Predictions of a model fitted to DFT for real and hypothetical materials (not simulated directly)

With ML-r2SCAN meta-GGA, we obtain for SrZrW2N6 [Amm2] an estimated E$_g$ (direct) of 1.41 eV.
Calculations on Ti$_4$NbC$_4$ [I4/m, #87] with ML-r2SCAN meta-GGA yield a smallest principal Drude plasma energy ħω_p of 3.43 eV.